Learned estimates of DFT results for real and hypothetical materials (not calculations).

[ML-r²SCAN] HfMn6Si6 (P6/mmm): intraband plasma frequency = 1.9 eV
[ML-r²SCAN] CuSc3Sn3 (Cm): intraband plasma frequency = 2.4 eV
[ML-r²SCAN] SrSc8Se3 (R3m): intraband plasma frequency = 1.5 eV
[ML-r²SCAN] AgGaLa2Ru (P2_1/m): intraband plasma frequency = 2.7 eV
[ML-r²SCAN] CuGa2Ir2TiZr2 (P-4m2): intraband plasma frequency = 3.0 eV
[ML-r²SCAN] Yb5Sc8Cd6Co2Sn3 (P4/nmm): intraband plasma frequency = 1.9 eV
[ML-r²SCAN] Al3Cr4Mn2Si3 (C2/c): intraband plasma frequency = 1.5 eV
[ML-r²SCAN] Mo2IrPt (P4/mmm): intraband plasma frequency = 6.6 eV
[ML-r²SCAN] AuLaPt4 (P-6m2): intraband plasma frequency = 4.1 eV
[ML-r²SCAN] BBiIr2 (Cmcm): intraband plasma frequency = 4.0 eV
[ML-r2SCAN+rVV10] Sb3Y5 (P6_3/mcm): intraband plasma frequency = 2.5 eV
[ML-r²SCAN] Al2ZnSn3Rh4Au2 (Cmcm): intraband plasma frequency = 4.3 eV
[ML-r2SCAN+rVV10] Cs2ZrSnTe4 (P2/m): intraband plasma frequency = 0.4 eV
[ML-r²SCAN] NiRhPdPt (I-4m2): intraband plasma frequency = 5.6 eV
[ML-r²SCAN] InLa2Pd2 (P6_222): intraband plasma frequency = 2.7 eV
[ML-r²SCAN] B6CeFeMn (Pmmm): intraband plasma frequency = 1.7 eV
[ML-r²SCAN] Al16Cr4Ir2ScV2 (Immm): intraband plasma frequency = 1.9 eV
[ML-r²SCAN] Co3LaNi2 (P6/mmm): intraband plasma frequency = 3.8 eV
[ML-r²SCAN] GaHf3N (P4/mbm): intraband plasma frequency = 3.5 eV
[ML-r²SCAN] Al4Pd9Y7 (Cmmm): intraband plasma frequency = 3.0 eV
[ML-r²SCAN] BaCaMgZn (F-43m): intraband plasma frequency = 3.9 eV
[ML-r²SCAN] Ga5Pt6Ti (Cmmm): intraband plasma frequency = 4.5 eV
[ML-r²SCAN] NbRu6Ga5 (Cmmm): intraband plasma frequency = 4.4 eV
[ML-r²SCAN] AlBe6N4ZnZr4 (P6_3/mmc): intraband plasma frequency = 3.2 eV
[ML-r²SCAN] Au6Mg8Zn (R-3): intraband plasma frequency = 5.5 eV
[ML-r²SCAN] Y2Ru5InB2 (P-4m2): intraband plasma frequency = 3.6 eV
[ML-r²SCAN] InLaZnZr (P2): intraband plasma frequency = 2.6 eV
[ML-r²SCAN] CuFe2GaLa2Y3 (P-6m2): intraband plasma frequency = 2.0 eV
[ML-r²SCAN] Na10Ga3Si3Te6 (P-62m): intraband plasma frequency = 1.6 eV
[ML-r²SCAN] BaMg3Pd2 (Cmcm): intraband plasma frequency = 3.5 eV
[ML-r²SCAN] AlMo3Pd8 (P3m1): intraband plasma frequency = 3.6 eV
[ML-r²SCAN] LiZn8Zr7 (P4/mmm): intraband plasma frequency = 2.3 eV